* amorphous yttrium aluminum oxynitride (Al/(Y+Al) = 0.1, N/(N+O) = 0.26): ML-r2SCAN (remark: a learned potential made the glass) formation energy -2.86 eV/atom